Sc2GeP (Cmcm), (010) surface by an ML model of the study of adsorption in HSE06+D4 (starting from r2SCAN's structures) -> adsorption energy of H by HSE06+D4 -0.06 eV
MnBaS2 (Cmcm, no. 63), La atom occupying a Mn lattice site (La_Mn), under the most favorable growth conditions for the defect by ML-r2SCAN+rVV10 with HSE06 band edges (remark: further charges may be stable) -> formation energy with Fermi level in mid gap 1.39 eV
amorphous As54Sc46 oxynitride with 22% N by an ML model of a learned potential -> density 4.10 g/cm³
Pd(111) [Fm-3m] contact on BaSrTi2O6(100) [I4mm] [perovskite (110)] by ML-r2SCAN+rVV10 with HSE06 band edges (remark: this method failed a lab check) -> electron barrier 0.43 eV